Predictions of a model fitted to DFT for real and hypothetical materials:

We ran ML-r²SCAN on Na$_3$In$_3$Si$_4$Te$_3$S$_9$ (P-1) and found that its mean sound speed is 2.3 km/s.
When La$_2$Pt$_4$CuAs$_3$ (P-4m2) is calculated with ML-r²SCAN, the mean sound speed is 1.9 km/s.
When La2InAg3 (P-3m1) is calculated with ML-r²SCAN, the mean sound speed is 1.6 km/s.
When Sc$_3$YSe$_4$ (Cmmm) is calculated with ML-r2SCAN+rVV10, the mean sound speed is 3.1 km/s.
When MgHfRhNi (F-43m) is calculated with ML-r²SCAN, the mean sound speed is 2.3 km/s.
We ran ML-r²SCAN on Ca$_2$InCuGa$_3$Ge$_2$ (Amm2) and found that its mean sound speed is 2.7 km/s.
We ran ML-r²SCAN on orthorhombic La$_2$TiO$_5$ and found that its mean sound speed is 3.6 km/s.
When BaCu4Si3 (P4/mmm) is calculated with ML-r²SCAN, the mean sound speed is 2.8 km/s.
When ScRhSi (Pnma) is calculated with ML-r²SCAN, the mean sound speed is 4.1 km/s.
When AuMg$_5$Cu$_2$ (Immm) is calculated with ML-r²SCAN, the mean sound speed is 2.7 km/s.
We ran ML-r²SCAN on strontium magnesium fluoride (Pnma) and found that its mean sound speed is 3.3 km/s.
When Y2TeO3(SeO3)3 (P1) is calculated with ML-r²SCAN, the mean sound speed is 2.6 km/s.
When VNbMo2 (P21/m) is calculated with ML-r²SCAN, the mean sound speed is 3.1 km/s.
We ran ML-r²SCAN on ScAl$_4$Hf (P4/mmm) and found that its mean sound speed is 4.1 km/s.
We ran ML-r²SCAN on BaMoSN$_2$ (P1) and found that its mean sound speed is 2.7 km/s.
When Ba$_2$Ge$_3$TeSe$_6$ (P1) is calculated with ML-r2SCAN+rVV10, the mean sound speed is 1.7 km/s.
We ran ML-r²SCAN on La$_2$Co$_3$Ge$_2$Ru$_3$N$_6$ (C2) and found that its mean sound speed is 3.3 km/s.
When BaSb$_4$Na (C2/m) is calculated with ML-r²SCAN, the mean sound speed is 1.8 km/s.
We ran ML-r²SCAN on V5Au4Sn (P4/mmm) and found that its mean sound speed is 2.4 km/s.
We ran ML-r²SCAN on Nd$_2$ZnSi$_2$O$_8$ (Cm) and found that its mean sound speed is 3.3 km/s.
We ran ML-r²SCAN on Y$_{16}$Zr$_3$CuIr$_8$ (R3m) and found that its mean sound speed is 2.1 km/s.
We ran ML-r²SCAN on Sc$_4$RhZn$_3$ (P4/mmm) and found that its mean sound speed is 3.3 km/s.
We ran ML-r²SCAN on LaPt$_2$SnGe (P4/nmm) and found that its mean sound speed is 1.9 km/s.
When CeCuO$_3$ (P2$_1$/c) is calculated with ML-r2SCAN+U, the mean sound speed is 3.3 km/s.
When CuCrRuO$_6$ (P4$_2$nm) is calculated with ML-r²SCAN, the mean sound speed is 4.2 km/s.
When Al$_4$Rh (I4/m) is calculated with ML-r²SCAN, the mean sound speed is 3.9 km/s.
We ran ML-r²SCAN on IrNi$_4$Pt$_5$ (P4/mmm) and found that its mean sound speed is 2.8 km/s.
When PaYIr$_2$Ga (Imm2) is calculated with ML-r²SCAN, the mean sound speed is 2.0 km/s.
When Sc2TiP (Cmc21) is calculated with ML-r²SCAN, the mean sound speed is 4.6 km/s.
When SrReO$_3$ (Pm-3m) is calculated with ML-r²SCAN, the mean sound speed is 3.7 km/s.
When Ti$_6$CoCd$_2$ (P-62m) is calculated with ML-r²SCAN, the mean sound speed is 2.9 km/s.
We ran ML-r²SCAN on SrBiAsO$_6$ (P312) and found that its mean sound speed is 3.1 km/s.